Machine-learning estimates for known or invented materials (not simulated directly)

SiC2N4(100) with a BaMgF4(010) overlayer by ML-r2SCAN+rVV10 (remark: this method failed a lab check) -> ideal work of separation 0.66 J/m²